Properties predicted by machine learning for real and hypothetical materials

formula	space group	functional	result
BaCaZnN2	No. 107	ML-r2SCAN	electron density-of-states effective mass 1.5 m0
BaCu4S8	No. 216	ML-r2SCAN	P(E_F) -6 %